Estimates for ideal, clean interfaces

| Formula | Theory | Remark | Work of interfacial separation [J m-2] |
|---|---|---|---|
| TaB2(10-11) grown on BaGeO3(001) | ML-predicted r2SCAN+rVV10 | this method failed a lab check: work of separation | 0.8 |
| SrNb4O6(001) grown on Zr(10-11) | ML-predicted r2SCAN+rVV10 | - | 2.3 |